* Zr2SnC [R-3m]: ML-r2SCAN plasma energy 5.0 eV
* Sr₃Gd₃Cu₈Sb₈ [Immm, #71]: ML-r2SCAN plasma energy 2.1 eV
* V5CoSb2 [P-4m2]: ML-r2SCAN plasma energy 2.0 eV
* Mn₆Ni₂Ge₆Pd [Cmcm, #63]: ML-r2SCAN plasma energy 3.0 eV
* SrRhTe₂ [Immm, #71]: ML-r2SCAN+rVV10 plasma energy 2.9 eV
* YInSn [P3m1, #156]: ML-r2SCAN plasma energy 1.9 eV
* Y₈GeSb₅ [I4̄, #82]: ML-r2SCAN+rVV10 plasma energy 1.7 eV
* V₂Fe₃Pd₃Pt₁₅Au₃ [Pmmm, #47]: ML-r2SCAN plasma energy 3.6 eV
* Y₃AgN [Cmcm, #63]: ML-r2SCAN plasma energy 2.2 eV
* Y₃Co₄B₄N₃ [I4/mmm, #139]: ML-r2SCAN plasma energy 2.5 eV
* Cu₄AgBi [F4̄3m, #216]: ML-r2SCAN plasma energy 4.8 eV
* BaAl2Zn3Pt3 [P-62c]: ML-r2SCAN plasma energy 4.5 eV